Rough figures, taken from calculations and perturbed at random

approximate HSE06 predicts that Mg on Zr's site next to Si on Zr's site in monoclinic ZrO2 (remark: some electrons of Mg_Zr–Si_Zr(-3) may be the host's own; some electrons of Si_Zr(-2) may be the host's own) has a binding energy (positive if they attract) (Fermi level at the conduction band's bottom) of -0.01 eV.
approximate HSE06 predicts that the 1NN complex of Mg at a site normally held by Hf with the V_O defect in monoclinic HfO2 has a charge-neutral pair binding energy of 6.63 eV.
approximate HSE06 predicts that the 1NN complex of the F vacancy with O at a site normally held by F in fluorite CaF2 has a stabilization energy of the pair in O_F(-1) + v_F(+1) → O_F–v_F(0) of 0.52 eV.
approximate HSE06 predicts that O on the C site next to a vacant Si site in 4H-SiC (remark: v_Si can rearrange into a lower defect) has a binding energy (positive if they attract) (O_C(+2) + v_Si(-1) → O_C–v_Si(+1)) of 3.3 eV.
approximate HSE06 gives As substituting for Si next to one F atom in an interstitial position in α-quartz SiO2 in P3221 (remark: F_i can rearrange into a lower defect) a neutral-state association energy of 3.79 eV.
approximate HSE06 gives C on As's site next to interstitial Li in zinc-blende GaAs in F-43m a binding energy (positive if they attract) (C_As(-1) + Li_i(+1) → C_As–Li_i(0)) of 0.26 eV.
approximate HSE06 predicts that the nearest-neighbour configuration of a single O vacancy and the V_O defect in α-SnO has a binding energy with pair and constituents neutral of 0.17 eV.
approximate HSE06 predicts that Ga on Hf's site next to Ta on Hf's site in Hf0.5Zr0.5O2 in hafnia's polar orthorhombic form, with Hf and Zr in alternate (001) planes has a binding energy in the neutral charge state of 4.45 eV.
approximate HSE06 gives one Al atom in place of a host Mg atom and Na occupying one Mg site on neighbouring sites in MgO in Fm-3m a binding energy in the neutral charge state of 6.41 eV.
approximate HSE06 predicts that a nearest-neighbor pair of Si on the Ga site and a Fe atom occupying a Ga site in β-Ga2O3 in C2/m has a binding energy (positive if they attract) (between neutral defects) of 1.05 eV.
approximate HSE06 predicts that interstitial H beside substitutional C on the N sublattice in wurtzite AlN in P63mc has a binding energy (positive if they attract) (C_N(-1) + H_i(+1) → C_N–H_i(0)) of 2.03 eV.
approximate HSE06 gives a nearest-neighbor pair of a H interstitial and a vacancy on the Sn site in rutile SnO2 (remark: the host may rearrange around v_Sn–H_i(0); v_Sn–H_i can rearrange into a lower defect; v_Sn(0) can rearrange into a lower defect; the host may rearrange around v_Sn(0); v_Sn can rearrange into a lower defect) a neutral complex dissociation energy of 3.46 eV.